Surrogate-model predictions

wurtzite AlN, first-neighbour pair formed by one Si atom in place of a host N atom and O on the N sublattice
functional: surrogate HSE06
remark: shallow levels aren't counted
+4/+3 level, VBM-referenced: 0.41 eV

m-HfO2, Cu_Hf substitution paired with a C_i interstitial
functional: ML-estimated HSE06
remark: shallow levels aren't counted
thermodynamic charge transition level (-3/-5) from the valence band: 4.6 eV

cubic InP (F-43m), Ni substituting for In adjacent to one Cu atom in an interstitial position
functional: ML-predicted HSE06
remark: shallow levels aren't counted
transition level for +1/0 relative to the VBM: 0.01 eV

wurtzite ZnO, S on O's site next to interstitial F
functional: ML-HSE06
remark: shallow levels aren't counted
ε(+3/+1) above the valence band maximum: 0.35 eV

Hf0.5Zr0.5O2 in hafnia's polar orthorhombic form, with Hf and Zr in alternate (001) planes, Na occupying one Hf site with the Y-on-Hf substitution as its nearest neighbour
functional: ML-HSE06
remark: shallow levels aren't counted
E(-1/-2) − E_VBM: 1.31 eV

monoclinic ZrO2 (P21/c), W_Zr-N_i pair
functional: ML-estimated HSE06
remark: shallow levels aren't counted
-2/-3 ionization level above the VBM: 4.96 eV

crystalline InGaZnO4, with Ga and Zn ordered in rows, La_In substitutional defect paired with substitutional Nb on the Zn site at nearest-neighbour distance
functional: ML-HSE06
remark: shallow levels aren't counted
position of the +2/+1 level above the VBM: 2.61 eV

wurtzite BeO (P63mc), C-on-O substitution paired with Nb on the Be sublattice at nearest-neighbour distance
functional: ML-estimated HSE06
remark: shallow levels aren't counted
ε(+2/+1) referenced to the valence band edge: 2.93 eV

β-Ga2O3 (C2/m), As_O-Ga_i complex
functional: ML-estimated HSE06
remark: shallow levels aren't counted
(+4/+2) level measured from the valence band maximum: 1.32 eV

alpha-quartz SiO2 (P3221), one Li atom in place of a host Si atom immediately neighbouring an extra N atom between lattice sites
functional: ML-predicted HSE06
remark: shallow levels aren't counted
0/-1 level relative to the VBM: 2.84 eV

theta-Al2O3, substitutional S on the O site and the W_Al substitutional defect side by side
functional: ML-HSE06
remark: shallow levels aren't counted
energy of the +1/0 transition above the valence band top: 4.37 eV

hexagonal La2O3 (P-3m1), Lu_La-Mn_La complex
functional: estimated HSE06
remark: shallow levels aren't counted
+1/0 ionization level above the VBM: 1.62 eV

4H-SiC, complex of substitutional Sc on the Si site and H on the C sublattice at nearest-neighbour separation
functional: ML-HSE06
remark: shallow levels aren't counted
transition level above valence band (0/-1): 1.34 eV

tungstenite (WS2) (P63/mmc), interstitial Cu beside Al in place of one W atom
functional: surrogate HSE06
remark: shallow levels aren't counted
transition level above valence band (0/-1): 0.05 eV

beta-Si3N4, Ge_Si-K_Si complex
functional: surrogate HSE06
remark: shallow levels aren't counted
transition level for -2/-3 relative to the VBM: 2.79 eV

α-Ge, O_Ge-Na_i complex
functional: estimated HSE06
remark: shallow levels aren't counted
0/-1 level, VBM-referenced: 0.48 eV

zinc-blende ZnS, first-neighbour pair formed by Mg on the Zn sublattice and the V_S defect
functional: ML-HSE06
remark: shallow levels aren't counted
(0/-1) level measured from the valence band maximum: 3.04 eV

diamond cubic Si (Fd-3m), Cl on the Si sublattice paired with Ga on the Si sublattice at nearest-neighbour distance
functional: surrogate HSE06
remark: shallow levels aren't counted
ε(+1/0) above the valence band maximum: 0.91 eV

bulk 2H-MoS2, As replacing a Mo atom next to a vacant Mo site
functional: estimated HSE06
remark: shallow levels aren't counted
transition level above valence band (0/-1): 0.27 eV

tetragonal SrTiO3 (I4/mcm), La occupying one Sr site and an extra Cr atom between lattice sites on neighbouring sites
functional: estimated HSE06
remark: shallow levels aren't counted
+2/+1 charge-state transition energy above the VBM: 3.11 eV

wurtzite GaN, Cd_Ga-Na_Ga pair
functional: surrogate HSE06
remark: shallow levels aren't counted
E(0/-1) − E_VBM: 0.76 eV

zinc-blende GaAs, nearest-neighbour configuration of Be at an interstitial site and an extra Fe atom between lattice sites
functional: estimated HSE06
remark: shallow levels aren't counted
transition level above valence band (+3/+2): 0.01 eV

litharge-type SnO, missing O atom beside Sr on the Sn site
functional: ML-predicted HSE06
remark: shallow levels aren't counted
E(+2/0) − E_VBM: 0.38 eV

zinc-blende SiGe (F-43m), extra, interstitial chromium atom beside gallium replacing a silicon atom, an ordered alloy
functional: ML-HSE06
remark: shallow levels aren't counted
transition level for +1/0 relative to the VBM: 0.44 eV

rhombohedral LaAlO3 (R-3c), As_O-Li_i pair
functional: estimated HSE06
remark: shallow levels aren't counted
transition level above valence band (+1/0): 2.31 eV

bixbyite Sc2O3, one Ni atom in an interstitial position directly beside one Re atom in place of a host Sc atom
functional: surrogate HSE06
remark: shallow levels aren't counted
ε(+4/+3) above the valence band maximum: 1.57 eV

ceria (CeO2), Sc_Ce-H_i complex
functional: surrogate HSE06
remark: shallow levels aren't counted
transition level above valence band (0/-1): 3.51 eV

cubic Y2O3 (Ia-3), nearest-neighbor pair of La replacing an Y atom and substitutional Al on the Y sublattice
functional: surrogate HSE06
remark: shallow levels aren't counted
transition level above valence band (0/-1): 5.34 eV

zircon-type HfSiO4, Be on Hf's site next to Fe on Hf's site
functional: ML-HSE06
remark: shallow levels aren't counted
0/-1 thermodynamic level (from VBM): 1.2 eV

ZrSiO4 (I41/amd), single Ag atom replacing Zr with the H interstitial as its nearest neighbour
functional: surrogate HSE06
remark: shallow levels aren't counted
transition level for -1/-2 relative to the VBM: 1.82 eV

anatase TiO2, first-neighbour pair formed by the Ti vacancy and a single Ti vacancy
functional: ML-predicted HSE06
remark: shallow levels aren't counted
ε(-4/-8) referenced to the valence band edge: 2.24 eV